Surrogate-model predictions

[ML-r²SCAN+rVV10] WC(10-11) with a Ni(110) overlayer: work of separation = 4.3 J/m²
[ML-r²SCAN+rVV10] Cu(111) with a NdCd(110) overlayer: work of separation = 2.51 J/m²